Surrogate-model predictions

compound & space group & case & theory & result \\
\hline
quartz (SiO2) & P3221 & nearest-neighbour pair of Ca occupying one Si site and a single As atom replacing O & surrogate HSE06 & binding energy (positive if they attract) (As_O(+1) + Ca_Si(+1) → As_O–Ca_Si(+2)) 6.22 eV \\
4H-SiC & - & Al in place of one C atom paired with a F interstitial & estimated HSE06 & binding energy associated with Al_C(0) + F_i(+1) → Al_C–F_i(+1) 2.01 eV \\